Surrogate-model predictions

Fm-3m Au(111) on I4/mmm Bi2O2Se(112) / ML-predicted r²SCAN+rVV10 (remark: this method failed a lab check: work of separation) / work of separation 0.92 J/m²
NdMg$_2$(111) deposited on Nb$_3$Ge(111) / ML-predicted r²SCAN+rVV10 / work of separation 2.72 J/m²
I41md NbP(001) on C2/m TaAs2(10-1) / ML-predicted r²SCAN+rVV10 / work of separation 3.08 J/m²
Ti$_2$AlN(0001) deposited on CaF$_2$(111) / ML-predicted r²SCAN+rVV10 (remark: this method failed a lab check: work of separation) / work of separation 0.76 J/m²
Ag(111) deposited on Tm$_2$O$_2$S(0001) / ML-predicted r²SCAN+rVV10 (remark: this method failed a lab check: work of separation) / work of separation 0.91 J/m²
CaCN$_2$(01$\bar{1}$2) deposited on HgCdTe$_2$(100) [zincblende (110)] / ML-predicted r²SCAN+rVV10 / work of separation 0.35 J/m²
CoSi$_2$(110) deposited on Zr$_2$Se(100) / ML-predicted r²SCAN+rVV10 / work of separation 2.14 J/m²
ZrS$_2$(0001) deposited on ZnTe(110) / ML-predicted r²SCAN+rVV10 / work of separation 0.19 J/m²